These calculated values have been blurred a little, so none is exact

baddeleyite-type HfO2, Sc–Ta complex (Sc(Hf)–Ta(Hf)) by approximate hybrid DFT (HSE06) → (0/1−) thermodynamic transition level above the valence band edge 5.01 eV
beta-Ga2O3 (C2/m), Cl on O's site next to Mg on Ga's site by approximate hybrid DFT (HSE06) → binding energy for (Cl(O)-Mg(Ga))^{0} from Cl(O)^{1+} + Mg(Ga)^{1-} (positive if bound) 0.63 eV
InP, diffusion of interstitial C, q=0, unpaired electrons: 2 by approximate DFT (r2SCAN) (remark: If the spin changes on the way, to 0 unpaired electrons, the barrier in r2SCAN could be as low as 1.05 eV; If the spin changes on the way, to 0 unpaired electrons, the barrier in HSE06 could be as low as 1.12 eV) → migration barrier in all three dimensions 1.66 eV
alpha-quartz SiO2, B–N complex (B(Si)–N(O)) by approximate hybrid DFT (HSE06) (remark: B_Si–N_O(+2) has rearranged away from the named sites; the host may rearrange around B_Si–N_O(+2)) → binding energy for (B(Si)-N(O))^{2+} from B(Si)^{1+} + N(O)^{1+} (positive if bound) 2.83 eV